## Y2MgCu3Ge4 (space group P-4m2)
ML-DFT-r2SCAN results
plasma energy: 3.99 eV

## Ti4CrRh3 (space group P4/mmm)
ML-DFT-r2SCAN results
plasma energy: 3.88 eV